Output of a DFT surrogate for possibly hypothetical materials (not simulated directly):

With ML-r²SCAN, we obtain for the FeNb/a-Al2O3 interface, with 7 O/nm² at the interface (remark: a learned potential made the glass; this method failed a lab check) a metal gate effective work function of 4.5 eV. With ML-r²SCAN, we obtain for the WPt/a-ZrO2 interface (remark: a learned potential made the glass; this method failed a lab check) a metal gate effective work function of 4.4 eV.